Machine-learning estimates, not calculations

surrogate r²SCAN+rVV10 gives Pm-3n Nb3Ge(110) on Fd-3m C(100) (remark: this method failed a lab check: work of separation) a work of separation W_sep of 4.53 J/m². surrogate r²SCAN+rVV10 gives I4/m Ti5Se4(100) on P4/nmm Ta2Se(001) a work of separation W_sep of 0.46 J/m². surrogate r²SCAN+rVV10 gives R-3m YOF(0001) on P-3m1 AgScSe2(0001) a work of separation W_sep of 0.52 J/m². surrogate r²SCAN+rVV10 gives tantalum disilicide (0001) on top of sodium selenide (111) (remark: this method failed a lab check: work of separation) a work of separation W_sep of 1.03 J/m². surrogate r²SCAN+rVV10 predicts that Zr2Se(100) on top of Pd7Se4(010) has a work of separation W_sep of 2.36 J/m². surrogate r²SCAN+rVV10 predicts that Fm-3m Rh(110) on I4/mcm Pt3Ge(101) has a work of separation W_sep of 3.88 J/m². surrogate r²SCAN+rVV10 gives P6/mmm TaB2(10-11) on C2/m CuAl(11-2) a work of separation W_sep of 2.61 J/m². surrogate r²SCAN+rVV10 gives Fm-3m Rb2S(110) on Pbcn Rh2O3(100) a work of separation W_sep of 0.9 J/m². surrogate r²SCAN+rVV10 predicts that zirconium monotelluride (10-11) on top of dimolybdenum carbide (111) has a work of separation W_sep of 3.25 J/m². surrogate r²SCAN+rVV10 gives YPt3(100) on top of TaNi2(112) a work of separation W_sep of 5.57 J/m². surrogate r²SCAN+rVV10 predicts that tantalum diarsenide (10-1) on top of Ti6O(0001) has a work of separation W_sep of 3.31 J/m². surrogate r²SCAN+rVV10 predicts that sodium(100) on top of nickel monoboride (110) has a work of separation W_sep of 1.77 J/m².